Surrogate-model predictions:

With ML-r2SCAN meta-GGA, we obtain for NiGe2Si3 (P212121) a modulus of elasticity in shear of 67 GPa.
With ML-r2SCAN meta-GGA, we obtain for LaSc2CoNi2 (P31m) an estimated Eg of 0.00 eV.
Calculations on Pb6CuSn5O17 (P4mm) with ML-r²SCAN+rVV10 yield a heat of formation of -1.58 eV atom⁻¹.
With ML-r2SCAN meta-GGA, we obtain for Rb2BaO2 (Immm) an ε(0) of 12.1.
With ML-r²SCAN+rVV10, we obtain for a-Ca0.5Ta0.5O1.085N0.443 (remark: a learned potential made the glass) a mass density (ρ) of 6.14 g/cm3.
Calculations on BaSnO3(110) (Pm-3m) with a HfN(100) (Fm-3m) overlayer with ML-r²SCAN+rVV10 (remark: this method failed a lab check) yield an ideal work of separation of 3.04 J m⁻².
With ML-HSE06+D3, we obtain for Ga15PN16 (R3m) an estimated Eg of 1.90 eV.
Calculations on a-Si0.58Mg0.42O0.79N0.527 with ML-r²SCAN+rVV10 (remark: a learned potential made the glass) yield a mass density (ρ) of 2.86 g/cm3.
Calculations on a-(SiO2)0.527(B2O3)0.198(BaO)0.204(GeO2)0.072 with ML-r²SCAN+rVV10 (remark: a learned potential made the glass) yield a mass density (ρ) of 3.01 g/cm3.
With ML-r2SCAN meta-GGA, we obtain for the PdSn–AlN(0001) interface a specific interface energy γi of 2.18 J m⁻².
With ML-r²SCAN with HSE06 band edges, we obtain for a Hf_{In} center in In2Sn2O7 (C2/m) (under the most favorable growth conditions for the defect) (remark: further charges may be stable) a defect formation energy at mid-gap of -1.36 eV.
With ML-r2SCAN meta-GGA, we obtain for the Ba4GdTc3O12(100) surface (C2/m) a work function of 2.42 eV.
With ML-r²SCAN+rVV10 with HSE06 band edges, we obtain for the GaP(110) (F-43m)/GeO2(100) (P42/mnm) heterointerface a valence band lineup (GaP measured from GeO2) of 2.92 eV.
With ML-r2SCAN meta-GGA, we obtain for a-(P2O5)0.351(SiO2)0.338(GeO2)0.311 (remark: a learned potential made the glass) an εs of 5.07.
Calculations on Al0.125Ga0.875As/In0.3125Ga0.6875P, pseudomorphic on In0.5Al0.5P(001) with ML-HSE06+SOC (remark: this method failed a lab check) yield a conduction band lineup (In0.3125Ga0.6875P measured from Al0.125Ga0.875As) of 0.19 eV.
Calculations on the Na2Te(111) (Fm-3m)/CaPtO3(110) (Cmcm) heterointerface with ML-r²SCAN+rVV10 with HSE06 band edges yield a valence band lineup (Na2Te measured from CaPtO3) of 0.03 eV.
With ML-vdW-DF-cx, we obtain for BSe (I-4) a heat of formation of -0.07 eV atom⁻¹.
Calculations on Ti5ZnGa3 (P63/mcm) with ML-r2SCAN meta-GGA yield an intrinsic resistivity at 300 K of 80 micro-ohm cm.
Calculations on the Co_Ge + Ge_Co antisite pair in Ba2CoGe2O7 (P-421m) (charge: 0) with ML-r²SCAN+U yield a formation energy of a pair of neighbouring anti-site defects of 1.83 eV.
With ML-r²SCAN+U, we obtain for BaNd4Cr4TiO15 (C2/c) a me* of 3.6 m₀.
Calculations on a Pm_{O} center in Mg2PtO4 (P4122) (under the most favorable growth conditions for the defect) with ML-r²SCAN with HSE06 band edges (remark: further charges may be stable) yield a defect formation energy at mid-gap of 6.42 eV.
Calculations on RbInSnI6 (P-31c) with ML-r²SCAN+rVV10 yield a heat of formation of -0.82 eV atom⁻¹.
Calculations on Ba3Ag2Bi3Se3O3 (I-4m2) with ML-r²SCAN+rVV10 yield a modulus of elasticity in shear of 22.8 GPa.
Calculations on the CsUVCl6(10-11) surface (P312) (from the bulk band edges) with ML-r²SCAN+U+rVV10 yield an E_vac − E_VBM of 4.82 eV.